These calculated values have been blurred a little, so none is exact

Crystal & Symmetry & Case & Theory & Binding energy of the complex for Fermi energy at mid-gap (positive if bound) [eV] \\
\hline
4H-SiC & P6$_{3}$mc & substitutional Al impurity at the Si site next to a native C interstitial & approximate HSE06 & 0.86 \\